# Values estimated by a neural network for known or invented materials

## Na3LiTi2O6 in #12, neutral vacancy on the Li sublattice, Li-rich growth conditions
ML-r²SCAN results
unrelaxed formation energy: 5.9 eV

## Sc6As3Se2S in C2/m, neutral Sc vacancy, Sc-rich
ML-r²SCAN results
unrelaxed formation energy: 2.39 eV

## Y2FeN4Rh3 in #115, neutral vacancy on the Fe sublattice, Fe-rich growth conditions
ML-r²SCAN results
unrelaxed formation energy: 1.71 eV

## CuGeAsTe in #29, neutral vacancy on the As sublattice, As-rich growth conditions
ML-r2SCAN+rVV10 results
unrelaxed formation energy: 2.09 eV

## La2Al4O9 in #55, neutral vacancy on the O sublattice, O-rich growth conditions
ML-r²SCAN results
unrelaxed formation energy: 6.7 eV

## Hf4TiAl4 in I4/m, neutral Hf vacancy, Hf-rich
ML-r²SCAN results
unrelaxed formation energy: 3.07 eV

## Sc3W2Si3 in Cmcm, neutral W vacancy, W-rich
ML-r²SCAN results
unrelaxed formation energy: 2.48 eV

## Hf2NbRh5Si2 in #82, neutral vacancy on the Rh sublattice, Rh-rich growth conditions
ML-r²SCAN results
unrelaxed formation energy: 2.71 eV

## Nb2OsN2 in #128, neutral vacancy on the Os sublattice, Os-rich growth conditions
ML-r²SCAN results
unrelaxed formation energy: 1.57 eV

## BaMg4Zn7O12 in #44, neutral vacancy on the Ba sublattice, Ba-rich growth conditions
ML-r²SCAN results
unrelaxed formation energy: 9.9 eV

## MgRu in Pm-3m, neutral Mg vacancy, Mg-rich
ML-r²SCAN results
unrelaxed formation energy: 2.96 eV

## N4C in #166, neutral vacancy on the C sublattice, C-rich growth conditions
ML-r²SCAN results
unrelaxed formation energy: 5.6 eV